In6CrO12 [P-31c], temperature: 300 by ML-DFT-r2SCAN -> directionally averaged lattice thermal conductivity κ_l at 300 K for a monoisotopic composition (Peierls–Boltzmann equation, r2SCAN) 2.14 W/mK
amorphous Al67Sr33 oxide by ML-DFT-r2SCAN (remark: a learned potential made the glass) -> static relative permittivity 9.7